All results below come from a machine-learned surrogate that estimates what the named method would give; none is a calculation or measurement. Some random noise has been added.

Our estimated r²SCAN estimate of the interface segregation energy (referenced to the dopant inside the semiconductor, negative if the best interface site attracts it) for an interface between TaC and Ge(110) containing substitutional gallium on the Ge site (remark: an idealized interface) is -0.52 eV.
The estimated r²SCAN number for the bulk-to-interface segregation energy of interstitial aluminum at the interface of Si(001) with an overlayer of BaSi (remark: an idealized interface) is -2.64 eV.
Within the estimated r²SCAN approximation, the segregation energy (dopant energy at the best interface site minus that inside the semiconductor) for substitutional magnesium on the Si site at the junction of Sr<sub>5</sub>Ge<sub>3</sub> and Si(110) (remark: an idealized interface) takes the value about -3.1 eV.
This section concerns interstitial hydrogen at the Ge(001) face beneath a layer of Ca<sub>5</sub>Ge<sub>3</sub> (remark: an idealized interface), whose interface segregation energy (referenced to the dopant inside the semiconductor, negative if the best interface site attracts it) in estimated r²SCAN is about -1.1 eV.
In the case of substitutional beryllium at the SiGe(110) face beneath a layer of V (remark: an idealized interface), the bulk-to-interface segregation energy from estimated r²SCAN is -1.1 eV.
Estimated bulk-to-interface segregation energy for the antimony-on-Si substitution at the junction of a-Zr<sub>0.9</sub>Al<sub>0.1</sub>O<sub>1.95</sub> and Si(001) (remark: an idealized interface; a learned potential made the glass) (estimated r²SCAN): -0.8 eV.
We consider one chlorine atom in an interstitial position at the Si(001) face beneath a layer of Co (remark: an idealized interface), for which the estimated r²SCAN dopant segregation energy (positive if the dopant prefers the semiconductor interior to every interface site) is -3.2 eV.
Note that the estimated r²SCAN bulk-to-interface segregation energy for interstitial scandium placed at the ZrW<sub>2</sub>-on-Si(111) interface (remark: an idealized interface) is -1.5 eV.
The table lists the estimated r²SCAN bulk-to-interface transfer energy (dopant energy at the best interface site minus that in the semiconductor) for a single iron interstitial at the interface of Si(111) with an overlayer of W (remark: an idealized interface) as -2.5 eV.
